Compound & Symmetry & Case & Functional & Remark & Result \\
\hline
a-SiTaHfO$_x$ (Si:Ta:Hf = 40:39:21) & - & - & ML-r²SCAN+rVV10 & a learned potential made the glass & average cation coordination number 4.95 \\
Na$_5$Cs$_3$Cl$_8$ & R-3m & - & ML-r²SCAN+rVV10 shifted to the HSE06 gap & - & photon energy hν at the 10 per micron onset of direct absorption 7.11 eV \\
Ca$_3$BaSe$_4$ & P6$_3$/mmc & - & ML-r²SCAN+rVV10 & - & hole effective mass along the c axis 0.52 m0 \\
La$_2$Ca$_4$LiH$_{15}$ & Pm & - & ML-hybrid DFT (HSE06) & - & theoretical density 2.97 g/cc \\
Ga$_4$V$_2$Li & I4/mmm & - & ML-DFT (r2SCAN) & - & max. atomic moment 1.67 Bohr magnetons \\
In$_{0.375}$Al$_{0.625}$As$_{0.3125}$Sb$_{0.6875}$/In$_x$Al$_{1-x}$P (x = 0.5625) interface on GaSb(001) & - & - & ML-HSE06 with spin–orbit coupling & - & predicted band gap E$_g$ of In$_{0.375}$Al$_{0.625}$As$_{0.3125}$Sb$_{0.6875}$ 1.20 eV \\
SrGeP2 & C2/c & at 300 K & ML-DFT (r2SCAN) & - & lattice thermal conductivity at a crystallite size of 100 nm 1.23 W m-1 K-1 \\
La$_6$Ge$_2$BiTe$_3$ & C2/m & - & ML-r²SCAN+rVV10 & - & magnetization M 0.001 Bohr magnetons per atom \\